Surrogate-model predictions

m-HfO2, Ni occupying one Hf site and the V_O defect side by side; surrogate HSE06; binding energy of the +2 complex: 0.9 eV